Estimates, from a fitted model

For each compound: ML-estimated band gap [eV]; ML-estimated bulk modulus [gigapascals]; ML-estimated Young's modulus [GPa]; ML-estimated thermal conductivity κ [W/(m K)]
NiPd(IO3)4 | 1.8, 33.2, 49.0, 1.74
Co(BO3)2 | 2.3, 32.6, 62, 7.8
cesium cadmium indium sulfide (CsCd4In5S12) | 2.4, 45.4, 50, 1.35
zinc copper bismuth selenide (Zn0.9Cu0.1Bi2Se4) | 0.78, 40.1, 43.6, 0.75
Hf0.99O2Zr0.01 | 5.7, 196, 276, 7.9
lithium sodium titanium selenide (LiNa3TiSe4) | 2.3, 20.9, 22.9, 1.05
Ba3Zn6Ge4Te0.7W0.3O20 | 3.8, 95, 105, 1.79
yttrium indium oxide (Y1.3In0.7O3) | 4.2, 154, 170, 7.5
iron molybdenum oxide (Fe6Mo5O20) | 1.7, 76, 86, 2.74
Na9CeSe6 | 2.2, 29.6, 39.0, 1.47
K0.94Na0.06EuSiS4 | 1.7, 30.0, 36.0, 1.44
aluminum manganese nitride (Al0.6Mn0.4N) | 2.7, 167, 240, 17.6
Sb2S0.1Se2.9 (space group Pnma) | 1.2, 29.8, 34.7, 0.84
cesium europium thallium chloride (Cs0.98EuTl0.02Cl3) | 2.9, 21.6, 26.1, 0.96
indium nickel gold oxide (InNiAuO4) | 2.0, 166, 155, 4.57
Ge2Sb2SeS4 | 1.5, 32.4, 43.5, 0.85